Estimated by a model fitted to DFT

{"compound": "orthorhombic BaPd(010)/tetragonal YSi2(001) interface", "method": "ML-predicted r2SCAN+rVV10", "work of separation W_sep [J/m2]": 1.37}
{"compound": "cubic Ni(111)/hexagonal Hf(0001) interface", "method": "ML-predicted r2SCAN+rVV10", "work of separation W_sep [J/m2]": 4.98}
{"compound": "hexagonal Li3N(10-10)/hexagonal GaS(0001) interface", "method": "ML-predicted r2SCAN+rVV10", "work of separation W_sep [J/m2]": 0.41}
{"compound": "hexagonal Ru(0001)/rhombohedral NaYS2(0001) interface", "method": "ML-predicted r2SCAN+rVV10", "remark": "this method failed a lab check: work of separation", "work of separation W_sep [J/m2]": 0.54}
{"compound": "tetragonal TaP(101)/tetragonal AgGaTe2(101) interface", "method": "ML-predicted r2SCAN+rVV10", "remark": "this method failed a lab check: work of separation", "work of separation W_sep [J/m2]": 1.56}
{"compound": "P-421c Pd4Se(001) on Fm-3m CoSi2(110)", "method": "ML-predicted r2SCAN+rVV10", "work of separation W_sep [J/m2]": 3.85}
{"compound": "hexagonal BaAgP(0001)/cubic CdTe(111)B interface", "method": "ML-predicted r2SCAN+rVV10", "work of separation W_sep [J/m2]": 1.09}
{"compound": "cubic CuS2(100)/cubic SiGe(110) interface", "method": "ML-predicted r2SCAN+rVV10", "remark": "this method failed a lab check: work of separation", "work of separation W_sep [J/m2]": 1.28}